# Predictions of a model fitted to DFT for materials that may not exist

- Pd3Ru2 (I4/mmm): ML-r2SCAN meta-GGA density of states at the Fermi level 1.15 per eV per atom
- rhombohedral V3Ru2Ga2 (No. 166): ML-r2SCAN meta-GGA density of states at the Fermi level 0.315 per eV per atom
- rhombohedral Sr2Rh3Au (No. 166): ML-r2SCAN meta-GGA density of states at the Fermi level 0.628 per eV per atom
- tetragonal La3Zn22 (No. 141): ML-r2SCAN meta-GGA density of states at the Fermi level 0.238 per eV per atom
- tetragonal Sr2Mn2AlZn4Ga (No. 99): ML-r2SCAN meta-GGA density of states at the Fermi level 0.406 per eV per atom
- rhombohedral ordered BiSb1.5P1.5 (No. 160): ML-r²SCAN+rVV10 density of states at the Fermi level 0.091 per eV per atom
- orthorhombic Li3Al5In5Pt3 (No. 63): ML-r2SCAN meta-GGA density of states at the Fermi level 0.260 per eV per atom
- orthorhombic ZrZnFe5Rh2 (No. 74): ML-r2SCAN meta-GGA density of states at the Fermi level 0.629 per eV per atom